{"formula": "amorphous Ge13Si19Sn4Te64", "xc": "ML-r2SCAN+rVV10", "remark": "a learned potential made the glass", "E_form [eV per atom]": 0.03}
{"formula": "tetragonal VTa2Zr7Te8Se4", "sg": "P-42m, #111", "xc": "ML-r2SCAN+rVV10", "incompressibility [GPa]": 66}
{"formula": "orthorhombic MgSb2", "sg": "Immm, #71", "case": "(101)-oriented surface", "xc": "ML-r2SCAN+rVV10", "WF [eV]": 4.37}
{"formula": "amorphous As72Hf28 oxynitride with 22% N", "xc": "ML-DFT (r2SCAN)", "remark": "a learned potential made the glass", "predicted electronic band gap taking tail states into account [eV]": 2.76}
{"formula": "Sb0.33Te0.15S0.52 glass", "xc": "ML-DFT (r2SCAN)", "remark": "a learned potential made the glass", "static relative permittivity ε_r": 25.7}
{"formula": "Sb0.76Se0.24 glass", "xc": "ML-r2SCAN+D3", "remark": "a learned potential made the glass", "E_form [eV per atom]": -0.04}
{"formula": "orthorhombic NbGaMg2N4", "sg": "Pmn21, #31", "xc": "ML-DFT (r2SCAN)", "hole effective mass m_p* [m_0]": 1.95}
{"formula": "orthorhombic Bi2SnSr2", "sg": "Pmm2, #25", "xc": "ML-hybrid DFT (HSE06)", "predicted E_gap [eV]": 0.00}
{"formula": "Na2AgPS4", "sg": "P21", "case": "S vacancy", "xc": "ML-r2SCAN+rVV10 with HSE06 band edges", "remark": "further charges may be stable", "ε(0/1-) − E_v [eV]": 2.49}
{"formula": "Li2SrPuCl8", "sg": "P2/m", "xc": "ML-r2SCAN+rVV10", "incompressibility [GPa]": 21.7}
{"formula": "monoclinic cesium sodium lanthanum bromide", "sg": "P21/c, #14", "xc": "ML-hybrid DFT (HSE06)", "predicted E_gap [eV]": 5.72}
{"formula": "triclinic TaSbF10", "sg": "P-1, #2", "case": "single Ta ↔ Sb site swap, charge: 0", "xc": "ML-r2SCAN+rVV10", "E_f (close antisite pair) [eV]": 0.26}
{"formula": "lutetium monosilicide/gallium nitride (0001)", "xc": "ML-r2SCAN with HSE06 band edges", "remark": "this method failed a lab check", "n-type barrier height [eV]": 0.62}
{"formula": "tetragonal FeMo4VB2", "sg": "I4mm, #107", "xc": "ML-DFT (r2SCAN)", "E_f [eV per atom]": -0.27}
{"formula": "tetragonal MoNb4Ge3", "sg": "I4/mcm, #140", "case": "(001)-oriented surface", "xc": "ML-DFT (r2SCAN)", "γ_surf [J/m^2]": 2.00}
{"formula": "trigonal Y2Sr4O9", "sg": "P-3c1, #165", "case": "single Y ↔ Sr site swap, charge: 0", "xc": "ML-DFT (r2SCAN)", "E_f (close antisite pair) [eV]": 0.37}
{"formula": "cubic TiCa2O4", "sg": "Fd-3m, #227", "xc": "ML-DFT (r2SCAN)", "electronic contribution to the dielectric constant": 3.60}
{"formula": "C", "sg": "P63/mmc", "case": "dilute Ge solute", "xc": "ML-r2SCAN+rVV10", "enthalpy of solution from the pure element [eV]": 6.00}
{"formula": "PbSn0.25Zr0.75O3/lanthanum scandate heterojunction (substrate: BiAl0.5Y0.5O3(001))", "xc": "an ML model of a dielectric-dependent hybrid + spin-orbit coupling", "remark": "this method failed a lab check", "E_c(LaScO3) - E_c(PbZr0.75Sn0.25O3) [eV]": 2.30}
{"formula": "In0.25Ga0.75As0.1875Sb0.8125/AlSb0.6875As0.3125 heterojunction (substrate: GaSb(001))", "xc": "ML-HSE06 + spin-orbit coupling", "remark": "this method failed a lab check", "E_v(In0.25Ga0.75As0.1875Sb0.8125) - E_v(AlAs0.3125Sb0.6875) [eV]": 0.49}
{"formula": "tetragonal VNb3C3", "sg": "P4mm, #99", "case": "(210)-oriented surface", "xc": "ML-DFT (r2SCAN)", "WF [eV]": 3.72}
{"formula": "hafnium silicate with a crystalline Mo3TiN4 metal gate", "xc": "ML-DFT (r2SCAN)", "remark": "a learned potential made the glass", "work of separation W_sep without relaxation [J/m^2]": 1.16}
{"formula": "monoclinic CuMgB4C4", "sg": "Cm, #8", "case": "(010)-oriented surface", "xc": "ML-DFT (r2SCAN)", "IP [eV]": 4.64}
{"formula": "monoclinic Ba3Bi4Sb2PbSe13", "sg": "P21/m, #11", "xc": "ML-G0W0 with spin-orbit coupling", "predicted E_gap [eV]": 1.02}